compound, space group, case, functional, result
Pd3Mo6Ga2Nb, #10, -, ML-r²SCAN, 400–700 nm absorption cross section per volume of a sphere in water in the small-particle limit 10 μm²/μm³
AgCuTeSeS2, #9, -, ML-r²SCAN shifted to the HSE06 gap, estimated absorption onset energy minus bandgap 0.17 eV
MgRuF6, #148, at 300 K, ML-r²SCAN, four-phonon percentage of the total scattering rate of heat-carrying phonons 11
AuIrSr4, #15, -, ML-r²SCAN+rVV10, degree of spin polarization of the current -2 %
CsTa3O6(SeO3)2, P-3m1, -, ML-r²SCAN shifted to the HSE06 gap, refractive index at 589 nm 2.0
Cs9P3Au4O7F30, #6, -, ML-r²SCAN+rVV10, estimated direct band gap 2.0 eV
KBrF6, #166, -, ML-r²SCAN, C13 12 GPa
Hf3NiIr2InMg2, Amm2, -, ML-r²SCAN, VLT (10 nm film) 22 %
Sr3ZrSn2O9, P-3m1, at 300 K, ML-r²SCAN, thermal diffusivity due to phonons 1.4 mm²/s
Cu2Ag2Mg, #12, -, ML-r²SCAN, worst-axis ρ0λ 10 ×10⁻¹⁶ Ω m²
Zn4Sc2Ca29Sr2, #4, -, ML-r²SCAN, C12 12 GPa
Zn2Cu4SiTe2SeS6, F222, -, ML-r²SCAN, IR intensity of the most intense mode 634 km/mol
Nb7Y7CeNa2O31, #4, -, ML-r²SCAN+U shifted to the HSE06 gap, threshold energy for direct absorption of 10 per micrometer 4.5 eV
SnMn2Co2O8, #12, "(31-1) facet, from the bulk band edges", ML-r²SCAN+U, electron affinity (EA) 5.0 eV
ScCo4AsPd3Pt3, #10, -, ML-r²SCAN, DOS(EF) 0.48 per eV per atom
ScLaZn, Cmcm, -, ML-r²SCAN, bulk modulus −V(∂P/∂V) 47 GPa